KTlRuF6 (Imm2) by ML-r²SCAN -> formation enthalpy with spin-orbit coupling -2.29 eV/atom
amorphous Si83B17 oxynitride with 45% N by ML-r²SCAN+rVV10 (remark: a learned potential made the glass) -> average number of nearest neighbors per cation 3.80
Ba3ScBi2O9 (P-3m1) by ML-r²SCAN -> Poisson's ratio ν 0.248
Ru (0001) on top of olivine-structured BeAl2O4 (101) by ML-r²SCAN+rVV10 (remark: this method failed a lab check) -> W_adh (upper limit 2 × metal surface energy) 1.45 J/m²
Ba7PPdRh3Pb3 (P2/m) by ML-r²SCAN+rVV10 -> AU 1.41
Rh8Sb3 (R-3c) by ML-r²SCAN -> imaginary part of the relative permittivity at 633 nm 31.4
Sr2BiCrO6 (Fm-3m) by ML-r²SCAN -> spacing of the two lowest CBs 1.43 eV
Y3Rh5Ge2 (P4/mbm) by ML-r²SCAN -> colour parameter L* 75.5
Ho5Mg3Ag2B10 (P-3m1) by ML-r²SCAN -> interband imaginary permittivity ε″ at 0.5 eV 56
Fe3As (Pm-3n) by ML-r²SCAN -> interband imaginary permittivity ε″ at 3 eV 13.5
Th4C3As (R-3m) by ML-r²SCAN -> interband imaginary permittivity ε″ at 2 eV 10.6
Ba7Hf4Ag2SnS14 (P21/c) by ML-r²SCAN+rVV10 and r²SCAN -> Frohlich constant for electrons 1.86